Learned estimates of DFT results for materials that may not exist (not simulated directly):

With ML-r2SCAN+rVV10 with HSE06 band edges, we obtain for K3Sb(0001) on top of GaPO4(0001) an Ev(K3Sb) - Ev(GaPO4) of 4.22 eV.
With ML-r2SCAN+rVV10 with HSE06 band edges, we obtain for LaCuOS(001) on top of CsPbCl3(100) an Ev(LaCuOS) - Ev(CsPbCl3) of 0.39 eV.
Calculations on R-3m Ba3Nb2O8(0001) on F-43m InP(110) with ML-r2SCAN+rVV10 with HSE06 band edges yield an Ev(Ba3Nb2O8) - Ev(InP) of -1.99 eV.
With ML-r2SCAN+rVV10 with HSE06 band edges, we obtain for GeSe(001) on top of KTaO3(110) an Ev(GeSe) - Ev(KTaO3) of 2.94 eV.